Machine-learning estimates, not calculations

According to surrogate r2SCAN+rVV10, cubic FeRh(110) on rhombohedral BiI3(01-12) (remark: this method failed a lab check: work of separation) has an ideal work of separation (W_sep) of 1.2 J m-2.

At the surrogate r2SCAN+rVV10 level, P63/mcm Y5Ge3(0001) on P-3m1 Sb2Te(0001) shows an ideal work of separation (W_sep) of 2.24 J m-2.

At the surrogate r2SCAN+rVV10 level, Zr(0001) on C-ended Ti3AlC(001) (antiperovskite structure) (remark: this method has passed no lab check, and failed one on pairs that react) shows a separation work of 3.75 J m-2.

According to surrogate r2SCAN+rVV10, cubic LaRu2(111) on cubic ScPt3(100) has an ideal work of separation (W_sep) of 3.43 J m-2.

According to surrogate r2SCAN+rVV10, I4/mcm V5Si3(110) on P63/mmc Nb2GaC(10-10) has an ideal work of separation (W_sep) of 2.93 J m-2.

At the surrogate r2SCAN+rVV10 level, Pbcn V2C(110) on Pnma Co2Si(001) shows an ideal work of separation (W_sep) of 5.58 J m-2.

According to surrogate r2SCAN+rVV10, trigonal Mg3Sb2(10-11) on cubic SrS(100) has an ideal work of separation (W_sep) of 0.74 J m-2.

According to surrogate r2SCAN+rVV10, tetragonal TeO2(110) on rhombohedral RbErO2(10-14) has an ideal work of separation (W_sep) of 1.22 J m-2.

At the surrogate r2SCAN+rVV10 level, cubic NiSi2(110) on HfO2(010) (Pbca) (remark: this method failed a lab check: work of separation) shows an ideal work of separation (W_sep) of 1.06 J m-2.

At the surrogate r2SCAN+rVV10 level, orthorhombic Ru4Si3(001) on cubic HfW2(100) shows an ideal work of separation (W_sep) of 5.26 J m-2.

At the surrogate r2SCAN+rVV10 level, Pm-3m ScAl3(111) on P-3m1 La2O3(0001) (remark: this method failed a lab check: work of separation) shows an ideal work of separation (W_sep) of 1.2 J m-2.

According to surrogate r2SCAN+rVV10, tetragonal AlInAs2(112) [zincblende (110)] on cubic GaAs(110) has an ideal work of separation (W_sep) of 1.68 J m-2.

According to surrogate r2SCAN+rVV10, trigonal Ta2C(01-11) on tetragonal ZnSiAs2(100) (remark: this method failed a lab check: work of separation) has an ideal work of separation (W_sep) of 1.71 J m-2.

At the surrogate r2SCAN+rVV10 level, orthorhombic ScGe(111) on cubic CoSi2(111) shows an ideal work of separation (W_sep) of 2.4 J m-2.

According to surrogate r2SCAN+rVV10, hexagonal BaAgP(10-10) on orthorhombic PbCl2(100) has an ideal work of separation (W_sep) of 0.99 J m-2.

At the surrogate r2SCAN+rVV10 level, cubic RbF(100) on tetragonal HfO2(100) shows an ideal work of separation (W_sep) of 0.98 J m-2.

At the surrogate r2SCAN+rVV10 level, cubic Ta(110) on orthorhombic NiSi(001) shows an ideal work of separation (W_sep) of 4.34 J m-2.

At the surrogate r2SCAN+rVV10 level, hexagonal MgTe(10-10) on rhombohedral KHoS2(10-14) shows an ideal work of separation (W_sep) of 0.56 J m-2.

According to surrogate r2SCAN+rVV10, monoclinic Pd5B2(100) on cubic Nb3Pt(110) has an ideal work of separation (W_sep) of 4.13 J m-2.

According to surrogate r2SCAN+rVV10, Fm-3m NbC(100) on I4/mcm Mo5Ge3(110) has an ideal work of separation (W_sep) of 2.63 J m-2.

At the surrogate r2SCAN+rVV10 level, hexagonal Ta3AlC2(0001) on cubic K2Pt(111) (remark: this method failed a lab check: work of separation) shows an ideal work of separation (W_sep) of 2 J m-2.

According to surrogate r2SCAN+rVV10, cubic TaIr3(111) on tetragonal TiSb2(112) has an ideal work of separation (W_sep) of 3.23 J m-2.

At the surrogate r2SCAN+rVV10 level, cubic C(111) on cubic CsF(110) shows an ideal work of separation (W_sep) of 0.31 J m-2.

At the surrogate r2SCAN+rVV10 level, TiSi2(021) (Cmcm) on hexagonal SrAgP(0001) (remark: this method failed a lab check: work of separation) shows an ideal work of separation (W_sep) of 1.69 J m-2.

At the surrogate r2SCAN+rVV10 level, P4/mmm FePd(101) on P63/mmc Ta2AlC(0001) shows an ideal work of separation (W_sep) of 4.87 J m-2.

At the surrogate r2SCAN+rVV10 level, Im-3m Ta(110) on Fd-3m YIr2(110) shows an ideal work of separation (W_sep) of 4.98 J m-2.

According to surrogate r2SCAN+rVV10, cubic Co2MnSn(100) on hexagonal HfB2(10-11) has an ideal work of separation (W_sep) of 4.39 J m-2.

According to surrogate r2SCAN+rVV10, cubic HoRh(110) on cubic ScNiSb(110) (remark: this method failed a lab check: work of separation) has an ideal work of separation (W_sep) of 2.55 J m-2.

At the surrogate r2SCAN+rVV10 level, rhombohedral RbLaS2(10-14) on cubic BN(110) shows an ideal work of separation (W_sep) of 0.39 J m-2.

At the surrogate r2SCAN+rVV10 level, Pnma LaYO3(100) on Imma Zn2SnO4(100) [spinel (110)] shows an ideal work of separation (W_sep) of 1.84 J m-2.

At the surrogate r2SCAN+rVV10 level, monoclinic TaSe3(001) on cubic LaSn3(100) shows an ideal work of separation (W_sep) of 1.43 J m-2.

At the surrogate r2SCAN+rVV10 level, tetragonal Sn(101) on hexagonal Pt2Ge(10-10) shows an ideal work of separation (W_sep) of 2.33 J m-2.